Predictions of a model fitted to DFT for materials that may not exist (not simulated directly)

ML-r2SCAN meta-GGA run on As2PtP2O7 (space group Imma), at 300 K finished: lattice thermal conductivity κL for 100 nm grains = 2.06 W m⁻¹ K⁻¹
ML-r2SCAN meta-GGA run on Cs4K2CuSi2O8 (space group P42/mnm), T/K = 300 finished: lattice thermal conductivity κL for 100 nm grains = 0.81 W m⁻¹ K⁻¹
ML-r²SCAN+U run on FeP2S7 (space group C2/c), T/K = 300 finished: lattice thermal conductivity κL for 100 nm grains = 1.59 W m⁻¹ K⁻¹
ML-r2SCAN meta-GGA run on Gd2Y2In2O9 (space group P-3c1), T/K = 300 finished: lattice thermal conductivity κL for 100 nm grains = 4.12 W m⁻¹ K⁻¹
ML-r²SCAN+rVV10 run on BaYAgSe2S (space group Cmcm), T/K = 300 finished: lattice thermal conductivity κL for 100 nm grains = 1.64 W m⁻¹ K⁻¹
ML-r2SCAN meta-GGA run on LiY5Ge2O12 (space group Immm), T/K = 300 finished: lattice thermal conductivity κL for 100 nm grains = 2.70 W m⁻¹ K⁻¹
ML-r2SCAN meta-GGA run on Mg2InSbN4 (space group Pmn21), at 300 K finished: lattice thermal conductivity κL for 100 nm grains = 15.6 W m⁻¹ K⁻¹
ML-r2SCAN meta-GGA run on NaCa3Cu7Sn3SO12 (space group P-3c1), at 300 K finished: lattice thermal conductivity κL for 100 nm grains = 3.83 W m⁻¹ K⁻¹
ML-r²SCAN+rVV10 run on ordered Zn2Sn0.875Ge0.125Se4 (space group Cc), T/K = 300 finished: lattice thermal conductivity κL for 100 nm grains = 1.47 W m⁻¹ K⁻¹
ML-r2SCAN meta-GGA run on calcium metasilicate (space group Pnma), T/K = 300 finished: lattice thermal conductivity κL for 100 nm grains = 8.0 W m⁻¹ K⁻¹
ML-r2SCAN meta-GGA run on Y6PdO12 (space group R-3), at 300 K finished: lattice thermal conductivity κL for 100 nm grains = 2.83 W m⁻¹ K⁻¹
ML-r2SCAN meta-GGA run on indium gallium zinc oxide (space group Imma), T/K = 300 finished: lattice thermal conductivity κL for 100 nm grains = 8.0 W m⁻¹ K⁻¹
ML-r2SCAN meta-GGA run on Mg2(BO3)Cl (space group Pnma), T/K = 300 finished: lattice thermal conductivity κL for 100 nm grains = 4.6 W m⁻¹ K⁻¹
ML-r2SCAN meta-GGA run on MnAl2Ag2Ge2Se4S4 (space group Cm), T/K = 300 finished: lattice thermal conductivity κL for 100 nm grains = 0.75 W m⁻¹ K⁻¹
ML-r²SCAN+rVV10 run on K2Rh2USe6 (space group C2/m), T/K = 300 finished: lattice thermal conductivity κL for 100 nm grains = 1.66 W m⁻¹ K⁻¹
ML-r²SCAN+U run on cobalt thiogallate (space group Imma), T/K = 300 finished: lattice thermal conductivity κL for 100 nm grains = 4.6 W m⁻¹ K⁻¹
ML-r2SCAN meta-GGA run on Mg(HF2)2 (space group Fddd), T/K = 300 finished: lattice thermal conductivity κL for 100 nm grains = 3.70 W m⁻¹ K⁻¹
ML-r2SCAN meta-GGA run on Lu2ScInS6 (space group R3), T/K = 300 finished: lattice thermal conductivity κL for 100 nm grains = 1.73 W m⁻¹ K⁻¹
ML-r2SCAN meta-GGA run on Y2InTaO7 (space group Imma), at 300 K finished: lattice thermal conductivity κL for 100 nm grains = 1.70 W m⁻¹ K⁻¹
ML-r2SCAN meta-GGA run on Mg2Si4GeBN9 (space group P21), at 300 K finished: lattice thermal conductivity κL for 100 nm grains = 13.6 W m⁻¹ K⁻¹
ML-r2SCAN meta-GGA run on Lu2MgTeO6 (space group P21/c), T/K = 300 finished: lattice thermal conductivity κL for 100 nm grains = 2.45 W m⁻¹ K⁻¹
ML-r2SCAN meta-GGA run on Nd2AlSbO7 (space group Imma), at 300 K finished: lattice thermal conductivity κL for 100 nm grains = 2.76 W m⁻¹ K⁻¹
ML-r²SCAN+rVV10 run on Si3S4 (space group I-4m2), at 300 K finished: lattice thermal conductivity κL for 100 nm grains = 6.1 W m⁻¹ K⁻¹
ML-r²SCAN+rVV10 run on Rb2CeCl6 (space group P-3m1), T/K = 300 finished: lattice thermal conductivity κL for 100 nm grains = 0.46 W m⁻¹ K⁻¹